Approximate values: calculated results with some random noise added.

When Sc on Hf's site next to interstitial H in monoclinic HfO2 (P21/c) is treated with approximate HSE, the binding energy of the complex for neutral defects (positive if bound) is about 5.2 eV.
In the approximate r²SCAN with HSE06 band edges description of Cr on 6H-SiC(0001) (remark: this method failed its lab check), the p-type SBH is 1.81 eV.
Within approximate r²SCAN+rVV10 with HSE06 band edges, the p-type SBH for a SiTe$_2$(10$\bar{1}$0)/InN(10$\bar{1}$0) Schottky contact (remark: this method failed a lab check: a barrier's change between two metals on one substrate) comes to about 2.07 eV.
The valence band lineup (HfNCl measured from In$_2$Se$_3$-oct) obtained with approximate r²SCAN+rVV10 with HSE06 band edges for In2Se3-oct on HfNCl (remark: this method failed a lab check: barrier for holes) is about -0.49 eV.
Applied to a complex of antisite zinc on the gallium sublattice and antisite zinc on the gallium sublattice in monoclinic InGaZnO$_4$ (P2/m, an ordered alloy), approximate HSE gives the binding energy of the complex for neutral defects (positive if bound) as 0.21 eV.
For reference, the approximate r²SCAN ΔE$_{seg}$ (Si$_{0.75}$Ge$_{0.25}$ bulk → interface) for substitutional Zn on Ge or Si sites at the Si$_{0.75}$Ge$_{0.25}$/Si(001) interface (0.84×10¹⁴ per cm²) (remark: the alloy is an ordered stand-in) is 0.1 eV.
If approximate r²SCAN with hybrid band edges is used for GaN covered by Ta$_{0.5}$Y$_{0.5}$O$_{1.22}$N$_{0.52}$ (remark: a learned potential made the glass; this method failed a lab check: barrier for electrons), the resulting ΔE$_c$ (Ta$_{0.5}$Y$_{0.5}$O$_{1.22}$N$_{0.52}$ relative to GaN) is about 0.50 eV.
For diffusion of titanium-site copper via titanium vacancies in hexagonal Ti (P6$_3$/mmc, hcp), approximate r²SCAN gives the activation energy for diffusion as 2.8 eV.
Estimated conduction band lineup (RbLuO$_2$ measured from Sr$_2$ZnN$_2$) for RbLuO$_2$(10$\bar{1}$4) deposited on Sr$_2$ZnN$_2$(110) (approximate r²SCAN+rVV10 with HSE06 band edges): 1.69 eV.
Based on approximate HSE, the partition energy ΔE$_{part}$ (Si$_{0.5}$Ge$_{0.5}$ − Si) for H as an interstitial at the interface of Si0.5Ge0.5 on Si(111) (1.95×10¹⁴ per cm²) (remark: the alloy is an ordered stand-in) is estimated at about 0.0 eV.
Applied to a complex of a substitutional niobium impurity at the titanium site and a vacancy on the titanium sublattice in rutile TiO$_2$ (remark: sensitive to the host's soft mode), approximate r²SCAN gives the metastable (2-/3-) triple acceptor level above the valence band as 0.0 eV.
Note on monolayer MoSe2 on Sc(10-10) (remark: the sheet didn't stay whole): unrelaxed work of adhesion with approximate r²SCAN+rVV10 is about 3.56 J m-2.
We report the approximate HSE binding energy of the complex for neutral defects (positive if bound) for a complex of a substitutional fluorine impurity at the oxygen site and interstitial fluorine in monoclinic ZrO$_2$ (P2$_1$/c) (remark: F_O–F_i can rearrange into a lower defect; the host may rearrange around F_i(0); F_i can rearrange into a lower defect) as about 4.3 eV.
Approximate HSE puts the interface segregation energy E$_{seg}$ with respect to bulk Ge for the GaAs/Ge(001) heterojunction with Bi replacing an interfacial Ge atom (1.55×10¹⁴ per cm²) at -0.1 eV.
Next is the interface between AuMo and SiO$_2$ (remark: a learned potential made the glass), where approximate r²SCAN puts the unrelaxed W$_{sep}$ at about 0.21 J m-2.
Next is a complex of a substitutional beryllium impurity at the gallium site and a substitutional magnesium impurity at the gallium site in beta-Ga$_2$O$_3$ (C2/m), where approximate PBE0 puts the binding energy of the complex for (Be$_{\mathrm{Ga}}$–Mg$_{\mathrm{Ga}}$)$^{0}$ from Be$_{\mathrm{Ga}}^{0}$ + Mg$_{\mathrm{Ga}}^{0}$ (positive if bound) at about 0.81 eV.
